Surrogate-model predictions

* Pca21 HfO2 (100)/Fm-3m LiI (110) interface: ML-r2SCAN+rVV10 work of separation 0.7 J/m2
* Pm-3n V3Ge (111)/Pnnm RuSb2 (010) interface: ML-r2SCAN+rVV10 (remark: this method failed a lab check: work of separation) work of separation 3.14 J/m2
* I4/m Zr5Te4 (100)/Cmc21 ZrGeTe4 (010) interface: ML-r2SCAN+rVV10 (remark: this method failed a lab check: work of separation) work of separation 0.97 J/m2
* Cmcm HfGe2(001) on P4/nmm WO3(001): ML-r2SCAN+rVV10 (remark: this method failed a lab check: work of separation) work of separation 0.98 J/m2